Formula & Symmetry & System & Method & Remark & Result \\
\hline
amorphous Se51Zn25Sb24 oxide & - & - & ML-r2SCAN+rVV10 & a learned potential made the glass & Young modulus 50.9 GPa \\
Cs$_{2}$PbCl$_{6}$(100) grown on Mg$_{2}$Ge(111) & - & - & ML-r2SCAN+rVV10 with HSE06 band edges & - & valence band offset E$_{v}$(film) − E$_{v}$(substrate) -2.24 eV \\
InAlAs$_{2}$(001)–TaIr$_{3}$ interface & - & - & ML-r2SCAN with HSE06 band edges & this method failed a lab check & barrier height Φ$_{Bn}$ 0.65 eV \\
Nb (niobium metal) & - & dilute V solute & ML-r2SCAN & - & impurity solution energy relative to its pure element 0.25 eV \\
Zr$_{4}$Ta$_{2}$V$_{5}$ & C2/m & neutral Va$_\text{V}$ defect, V-rich chemical potentials & ML-r2SCAN & - & defect formation energy 1.79 eV \\
GaAs–MgSe$_{0.25}$Te$_{0.75}$ heterointerface, pseudomorphic on Zn$_{0.125}$Cd$_{0.875}$Se(001) & - & - & ML-HSE06 + SOC & this method failed a lab check & conduction band offset E$_{c}$(second layer) − E$_{c}$(first layer) 1.30 eV \\
GaGeSiAs & Pmn21 & - & ML-r2SCAN & - & ε$_{inf}$ 12.5 \\
LaCrO4Cl & P21/c & - & ML-r2SCAN+U, with HSE06's ε∞ & - & static k value 12.6 \\
BaTiGe$_{2}$O$_{7}$ & C2 & - & ML-r2SCAN & - & static k value 17.0 \\
Tl$_{2}$Rh$_{3}$Ga & Cmmm & - & ML-r2SCAN & - & enthalpy of formation -0.20 eV per atom \\
BL InSiTe$_{3}$ & - & - & ML-r2SCAN+rVV10 & this method failed a lab check & separation work 0.260 J m⁻² \\
solid solution of tellurium in copper at a temperature of 550 K & - & - & ML-r2SCAN & - & grain boundary segregation free energy -0.95 eV \\
BL YSe$_{3}$ & - & - & ML-r2SCAN+rVV10 & this method failed a lab check & separation work 0.372 J m⁻² \\
amorphous S$_{65}$As$_{16}$Se$_{12}$Ga$_{7}$ & - & - & an ML model of a learned potential & - & density ρ 2.87 g/cm^3 \\
Sr$_{3}$Ca$_{9}$Lu$_{4}$Sc$_{2}$O$_{21}$ & P2$_{1}$ & - & ML-r2SCAN & - & m$_{h}$ 3.01 mₑ \\
MnAl2VFe6 & P-6m2 & (11-20) surface & ML-r2SCAN & - & work function Φ 4.36 eV \\